* vanadium hemicarbide (Fd3̄m, No. 227): ML-r2SCAN ZPE 74 meV/atom
* Ba3CaMg8 (R3m): ML-r2SCAN imaginary part of the interband dielectric function at 1.5 eV 15
* Al₂HfCa₆P₃BrO₁₈ (P1̄, No. 2): ML-r2SCAN polaron effective mass m*_p (electron) 1.8 m_0
* a-Sb₁₄Se₁₈Ge₆₈: ML-r2SCAN+rVV10 (remark: a learned potential made the glass) average CN 3